## LaRuAl in P6̄2m
ML-r2SCAN meta-GGA results
L* (CIELAB colour): 81.5

## Sr₆AuPd₅ in F4̄3m
ML-r2SCAN meta-GGA results
L* (CIELAB colour): 79.8

## Y₂AuIn₃ in R3̄m
ML-r2SCAN meta-GGA results
L* (CIELAB colour): 77.3

## Ba₂Hf₂Sc₄Cu₅Si in P1̄
ML-r2SCAN meta-GGA results
L* (CIELAB colour): 75.4

## P₁₃Pt₃ in R3̄c
ML-r2SCAN meta-GGA results
L* (CIELAB colour): 71.0

## KCaAg₃F₈ in Im3̄
ML-r2SCAN meta-GGA results
L* (CIELAB colour): 46.2

## Ac₂La₁₈Y₄As₃Se₉ in C2/m
ML-r2SCAN+rVV10 results
L* (CIELAB colour): 69.2

## Cr4CuGaC2 in P-6m2
ML-r2SCAN meta-GGA results
L* (CIELAB colour): 77.0

## AgCu₂Zn in Cmmm
ML-r2SCAN meta-GGA results
L* (CIELAB colour): 91.3

## CaYZnPt in Amm2
ML-r2SCAN meta-GGA results
L* (CIELAB colour): 80.6

## BaTa₂ in Cmm2
ML-r2SCAN+rVV10 results
L* (CIELAB colour): 75.3

## Mg₄Au₅Al in P4/mmm
ML-r2SCAN meta-GGA results
L* (CIELAB colour): 94.0

## La₆AgPt₅ in Cmmm
ML-r2SCAN meta-GGA results
L* (CIELAB colour): 76.2

## AgNiS₄ in P2/c
ML-r2SCAN meta-GGA results
L* (CIELAB colour): 62.5

## LaAlSi in I4/mmm
ML-r2SCAN meta-GGA results
L* (CIELAB colour): 75.1

## TaCoSi₂ in Immm
ML-r2SCAN meta-GGA results
L* (CIELAB colour): 75.0